ML estimates for materials that may not exist (not first-principles results)

[ML-r²SCAN+rVV10 with HSE06 band edges] Pm-3m ScAl3(110) on R-3m GeSb2Te4(0001) (remark: this method failed a lab check): n-type Schottky barrier height = -0.10 eV
[ML-r²SCAN+rVV10] monolayer α-In₂Se₃ (tetrahedral In down)/Hf(0001): unrelaxed work of adhesion = 5.55 J/m2
[ML-r²SCAN+rVV10] Si-terminated La₂SiO₅(010) (X1 oxyorthosilicate type) covered by Ag(111) (remark: this method failed a lab check): ideal work of separation (W_sep) = 0.64 J/m2
[ML-DD-RSH-CAM] CuH₈C₈N₄O₃ in P4/mmm, O-site vacancy (remark: further charges may be stable): (0/-) CTL above the VBM = 4.87 eV
[ML-HSE06 with spin–orbit coupling] interface of InGaAs (In content 43.75%) with Al₀.₈₁₂₅Ga₀.₁₈₇₅As₀.₆₈₇₅Sb₀.₃₁₂₅, pseudomorphic on InP(001) (remark: this method failed a lab check): conduction band offset of Al₀.₈₁₂₅Ga₀.₁₈₇₅As₀.₆₈₇₅Sb₀.₃₁₂₅ with respect to In₀.₄₃₇₅Ga₀.₅₆₂₅As = 0.83 eV
[ML-HSE06] AgBa₃Bi₂O₉ in P3̄m1: estimated electronic band gap = 0.00 eV
[ML-r²SCAN with HSE06 band edges] O₁₂Tl₆W in R3̄, Tl interstitial, under the most favorable growth conditions for the defect (remark: further charges may be stable): formation energy (E_F = E_g/2) = 0.11 eV
[ML-HSE06] C₁₅H₁₇CuN₅O in P2₁: estimated electronic band gap = 3.44 eV
[an ML model of a dielectric-dependent hybrid with spin–orbit coupling] β-Al1.25In0.25Ga0.5O3/β-Al0.5In0.25Ga1.25O3 on β-Ga2O3(010) (remark: this method failed a lab check): conduction band offset of β-Al₀.₅In₀.₂₅Ga₁.₂₅O₃ with respect to β-Al₁.₂₅In₀.₂₅Ga₀.₅O₃ = -0.52 eV
[ML-r²SCAN with HSE06 band edges] Ga₂O₃S₃Sc₂ in I4̄, C dopant on an O site (remark: further charges may be stable): (0/-) CTL above the VBM = 1.41 eV
[ML-r²SCAN+rVV10] orthorhombic Sc₂Te₃(001) grown on tetragonal AlGaAs₂(100) [zincblende (110)] (remark: this method failed a lab check): separation work = 0.97 J/m2
[ML-HSE06] CdK₂O₄Zn₂ (101̄) surface in C2/m, from the bulk band edges: E_vac − E_VBM = 4.69 eV
[an ML model of a dielectric-dependent hybrid with spin–orbit coupling] interface of KTa₀.₂₅Nb₀.₇₅O₃ with Ba₀.₅Ca₀.₅SnO₃, pseudomorphic on Sr₀.₅Pb₀.₅TiO₃(001) (remark: this method failed a lab check): conduction band offset of Ba₀.₅Ca₀.₅SnO₃ with respect to KTa₀.₂₅Nb₀.₇₅O₃ = 0.79 eV
[ML-HSE06 with spin–orbit coupling] interface of In₀.₁₈₇₅Al₀.₆₈₇₅Ga₀.₁₂₅As with InAs, pseudomorphic on GaSb(001) (remark: this method failed a lab check): conduction band offset of InAs with respect to In₀.₁₈₇₅Al₀.₆₈₇₅Ga₀.₁₂₅As = -0.84 eV
[ML-HSE06] amorphous Ge13As11Se55Te21 (remark: a learned potential made the glass): estimated band gap excluding tail states = 1.94 eV
[ML-r²SCAN+rVV10] two-layer CrBr₃ slab (remark: this method failed a lab check): interfacial work of separation = 0.202 J/m2
[ML-r2SCAN] BaBeO₂ (111) surface in Cmce: E_vac − E_VBM = 4.14 eV
[ML-HSE06 on a learned potential's paths] CdO (cadmium oxide) in F4̄3m, vacancy-mediated Cd self-diffusion, ion charge: 2, path: the easiest: migration energy ΔE_m = 0.85 eV
[ML-r2SCAN] BNaO₄Si (010) surface in Pc: specific surface energy = 0.94 J/m2
[ML-r²SCAN+rVV10] BiGaSe₂Te in P321 (remark: without LO-TO splitting): highest optical phonon frequency at Γ = 256 1/cm
[ML-DD-RSH-CAM] SrY2O4 in Pnma, O vacancy (remark: further charges may be stable): (+/0) CTL above the VBM = 5.24 eV
[ML-r2SCAN] Lu3ThIn3PoO10 in Amm2: m_e* = 0.35 m_0
[an ML model of a dielectric-dependent hybrid with spin–orbit coupling] interface of SrHfO₃ with SrSnO₃, pseudomorphic on SrTiO₃(001) (remark: this method failed a lab check): valence band offset of SrHfO₃ with respect to SrSnO₃ = 0.33 eV
[ML-HSE06] anti-bixbyite magnesium nitride, Li dopant on a Mg site (remark: further charges may be stable): (0/-) CTL above the VBM = 0.66 eV